Machine-learning estimates, not calculations

{"formula": "K(110)–Ta3N5(110) (pseudobrookite type) interface", "xc": "ML-predicted r²SCAN+rVV10", "remark": "this method failed its lab check", "work of separation [J/m^2]": 1.02}
{"formula": "R-3m Ba3V2O8(0001) on R-3 ZnTiO3(0001)", "xc": "ML-predicted r²SCAN+rVV10", "work of separation [J/m^2]": 1.17}
{"formula": "Fm-3m Ir(100) on P63/mmc PtSb(10-11)", "xc": "ML-predicted r²SCAN+rVV10", "work of separation [J/m^2]": 3.26}
{"formula": "Ni3N(10-11)/bcc W(110)", "xc": "ML-predicted r²SCAN+rVV10", "work of separation [J/m^2]": 5.1}
{"formula": "ZrNi3(10-10)/CrO2(101)", "xc": "ML-predicted r²SCAN+rVV10", "work of separation [J/m^2]": 3.5}
{"formula": "C2/m CuAl(001) on P63mc InN(10-10)", "xc": "ML-predicted r²SCAN+rVV10", "remark": "this method failed a lab check: work of separation", "work of separation [J/m^2]": 2.28}
{"formula": "Zn(0001)–NaTaO3(001) (orthorhombic perovskite type) interface", "xc": "ML-predicted r²SCAN+rVV10", "remark": "this method failed a lab check: a work of adhesion's change between two substrates", "work of separation [J/m^2]": 0.56}
{"formula": "TmNiSb(100)/CdZnTe2(001) [zincblende (100)]", "xc": "ML-predicted r²SCAN+rVV10", "work of separation [J/m^2]": 1.47}
{"formula": "cubic La(111)/KBr(100)", "xc": "ML-predicted r²SCAN+rVV10", "remark": "this method failed a lab check: work of separation", "work of separation [J/m^2]": 0.38}
{"formula": "Mg2Sn(110)/InOF(100)", "xc": "ML-predicted r²SCAN+rVV10", "work of separation [J/m^2]": 2.09}
{"formula": "Ru2Si(001)/WP2(010)", "xc": "ML-predicted r²SCAN+rVV10", "work of separation [J/m^2]": 3.34}
{"formula": "ScAl3(110)/CrCl3(0001)", "xc": "ML-predicted r²SCAN+rVV10", "remark": "this method failed a lab check: work of separation", "work of separation [J/m^2]": 0.4}
{"formula": "MoP(10-10)/K2O(111)", "xc": "ML-predicted r²SCAN+rVV10", "remark": "this method failed a lab check: work of separation", "work of separation [J/m^2]": 0.71}
{"formula": "Pt2Si3(10-10)/CaUO4(01-12)", "xc": "ML-predicted r²SCAN+rVV10", "remark": "this method failed a lab check: work of separation", "work of separation [J/m^2]": 2.05}
{"formula": "Ce(111)–Zr-ended Zr2SnC(0001) (211 MAX type) interface", "xc": "ML-predicted r²SCAN+rVV10", "remark": "this method has passed no lab check, and failed one on pairs that react", "work of separation [J/m^2]": 2.65}
{"formula": "Fm-3m Ni(110) on Fddd RuAl2(111)", "xc": "ML-predicted r²SCAN+rVV10", "remark": "this method failed a lab check: work of separation", "work of separation [J/m^2]": 3.76}
{"formula": "CrN(100)/TaBO4(100)", "xc": "ML-predicted r²SCAN+rVV10", "work of separation [J/m^2]": 1.69}
{"formula": "Fm-3m Ca(111) on Fm-3m VH2(111)", "xc": "ML-predicted r²SCAN+rVV10", "work of separation [J/m^2]": 1.56}
{"formula": "Li(100)/AlGaN2(010) [wurtzite (10-10)]", "xc": "ML-predicted r²SCAN+rVV10", "remark": "this method failed a lab check: work of separation", "work of separation [J/m^2]": 1.85}
{"formula": "Ir2Si(010)/LaZn(110)", "xc": "ML-predicted r²SCAN+rVV10", "work of separation [J/m^2]": 3.58}
{"formula": "Hf3Ge2(110)/Pd(111)", "xc": "ML-predicted r²SCAN+rVV10", "work of separation [J/m^2]": 4.71}
{"formula": "Im-3m W(110) on Fm-3m Pb(100)", "xc": "ML-predicted r²SCAN+rVV10", "work of separation [J/m^2]": 2.33}
{"formula": "P4/mmm PdHg(110) on P4/mbm Nb3Si2(111)", "xc": "ML-predicted r²SCAN+rVV10", "work of separation [J/m^2]": 2.77}
{"formula": "BaF2(110)/SrS(100)", "xc": "ML-predicted r²SCAN+rVV10", "work of separation [J/m^2]": 0.75}
{"formula": "AlP(110)/KF(100)", "xc": "ML-predicted r²SCAN+rVV10", "work of separation [J/m^2]": 0.28}
{"formula": "HoTe(100)/Ti3InN(100)", "xc": "ML-predicted r²SCAN+rVV10", "work of separation [J/m^2]": 2.15}
{"formula": "Pt(100)/SrMg2Sb2(0001)", "xc": "ML-predicted r²SCAN+rVV10", "remark": "this method failed a lab check: work of separation", "work of separation [J/m^2]": 2.87}
{"formula": "Fm-3m Ag(111) on P21/m ZrSe3(001)", "xc": "ML-predicted r²SCAN+rVV10", "remark": "this method failed a lab check: work of separation", "work of separation [J/m^2]": 0.93}
{"formula": "MgB2(10-11)/RbBr(100)", "xc": "ML-predicted r²SCAN+rVV10", "remark": "this method failed a lab check: work of separation", "work of separation [J/m^2]": 0.37}
{"formula": "R-3m LaCuO2(11-20) on I4/mmm Th2N2Te(101)", "xc": "ML-predicted r²SCAN+rVV10", "work of separation [J/m^2]": 0.97}
{"formula": "V3B4(110)/SiC2N4(100)", "xc": "ML-predicted r²SCAN+rVV10", "remark": "this method failed a lab check: work of separation", "work of separation [J/m^2]": 1.72}
{"formula": "CrSb(10-10)/MgGeP2(110)", "xc": "ML-predicted r²SCAN+rVV10", "remark": "this method failed a lab check: work of separation", "work of separation [J/m^2]": 1.61}